Within ML-r²SCAN with HSE06's shift, amorphous Ge-Y-Fe (41 at.% Y and 10 at.% Fe, balance Ge) (remark: a learned potential made the glass; this method failed a lab check) is found to have an estimated optical gap E_opt from Tauc extrapolation of 2.14 eV.